These calculated values have been blurred a little, so none is exact

The complex formed by Nb on the Hf site and Lu on the Hf site in monoclinic hafnium dioxide [No. 14] was studied in approximate HSE06, where its pair binding energy (E_F = E_v + E_g/2, energy cost of separating the pair) equals 0.48 eV.